Estimates, from a fitted model

For each compound: ML-estimated band gap [eV]; ML-estimated volume per atom [Å³ per atom]; ML-estimated formation enthalpy [eV/atom]
K2RbBiCl6 (C2/c): 3.32 31.7 -1.73
GaN0.85As0.15: 2.21 12.80 -0.58
Ca12ZrTe4Mo2O28: 3.55 14.66 -2.67
Ba2SrGa2P4: 1.25 26.2 -1.01
Rb2TmIn11S19: 2.10 23.9 -0.96
ZnCd6AgP5: 1.08 22.3 -0.24
RbCe2Br7: 3.54 33.6 -2.24
CaRu0.3Ir0.7O3: 0.25 11.49 -1.99
LaSeBr: 2.88 29.6 -2.32
Tl3AsSe0.6S2.4: 1.58 26.8 -0.34
Cu0.9Ba0.1MnTeO6: 1.60 11.08 -1.37
Sr2SnSe4: 1.85 30.1 -1.49
HfBrO: 1.59 19.61 -2.56
Cs3EuC3O9: 3.39 17.38 -2.19
Ga32Ir6S21: 1.92 18.68 -0.74
Fe3Ag3Sb4Te6Se6: 0.34 25.3 -0.23
Lu0.2Bi1.8I4O13: 3.38 15.45 -0.66
PrGd0.75Nd0.25O3: 4.92 15.43 -3.74
CSeClO3: 4.33 16.51 -0.82
MnInGaTe3.92S0.08: 1.49 32.0 -0.46
Ni3WO6: 2.82 10.25 -1.65
K2HgTe2: 1.90 37.7 -0.82
MoSe1.95S0.05: 1.48 20.0 -0.80
SnH5CI1.76Br1.24N2: 1.84 19.49 -0.33
ZrI2.7F0.3: 1.01 36.0 -1.32
In2SnO2S2: 1.94 19.07 -1.18
Sr3Y2V2ZnS12: 1.34 22.4 -1.75
Cu2HgGeS0.1Te3.9: 0.48 27.7 -0.16
Rb2HgSnS4: 2.69 28.6 -0.89
ErGa2.7V0.3S6: 1.99 21.2 -1.28
Ta2S5: 0.81 20.2 -1.01
BaNd2ZnS0.3O4.7: 4.10 15.22 -3.12